Surrogate-model predictions

monoclinic ZrO2 (P21/c), C substituting for O with Sn occupying one Zr site as its nearest neighbour
functional: surrogate HSE06
remark: shallow levels aren't counted
(+4/+2) level measured from the valence band maximum: 2.63 eV